Surrogate-model predictions for real and hypothetical materials:

formula & space group & theory & result \\
\hline
Al₃BP₄ & P4̄3m & ML-r2SCAN & high-frequency dielectric constant ε_∞ (r2SCAN) 8.1 \\
CuAgLu₂O₄ & P6̄m2 & ML-r2SCAN & electronic dielectric constant 4.74 \\
Sr₃AsP₂ & P6̄2m & ML-r2SCAN & electronic dielectric constant 6.96 \\
LiSr₈NaB₆N₁₂ & Im3̄m & ML-r2SCAN & high-frequency dielectric constant ε_∞ (r2SCAN) 3.85 \\